Estimates, from a fitted model

For each compound: ML-estimated band gap [eV]; ML-estimated characteristic Debye temperature [kelvins]; ML-estimated volume per atom [Å³/atom]; ML-estimated electronic permittivity; ML-estimated energy of formation [eV/atom]
Al0.1In0.53Ga0.37Sb0.06As0.94: 0.85 280 25.6 11 -0.34
RuTa0.02Nb0.98O4: 0.92 520 11.01 9 -2.08
cubic ordered Zn0.75Mg0.25Se (F-43m, no. 216): 2.96 270 23.4 5.5 -1.00
V3Ge3Bi4Sb3O24: 2.61 340 13.34 4.7 -1.79
Ba4Ta2WS12: 1.67 210 25.0 6.8 -1.59
GdIn3Te6: 0.70 160 33.1 10 -0.71
Na2La(IO3)5: 4.18 240 15.83 3.7 -1.00
Li3S4F: 2.64 350 16.85 4.1 -1.32